Estimates, from a fitted model

For each compound: ML-estimated Knoop hardness [GPa]; ML-estimated T_m [K]
ErHfNbVF 5.0 1627
YAgGe 3.95 1752
Zr0.85Sc0.15O1.9259 13.6 2379
NbGe 7.5 1976
Ga1.0275Bi0.3425Sb0.55Pt 4.79 1109
Ca3Pt2 2.75 1373
Ti2ErB2 8.8 2065
ScCrB4 25.5 2458
trigonal Bi2Pb2Se2S3 (#164) 0.64 1059
Ru0.801Rh0.089Os0.08Ir0.03As2 9.6 1516
AlMnFeCoNi 3.71 1383
LuO12 2.13 459
Ta0.55W0.45C 16.0 3178
CaV6 3.49 1519
HfNLiTiNbC5 19.2 2445
scandium(III) selenide (Sc2Se3) 3.46 1813
Yb2B 2.08 1325
AuBiAl 2.35 808
RuCl3O9 1.75 347
Pt0.891Ni0.099Pd0.08Se2 1.66 1169
Fe5Se4 2.57 1139
TbCu0.3Ni5.7S6 4.11 1366
TmVB4 21.7 2574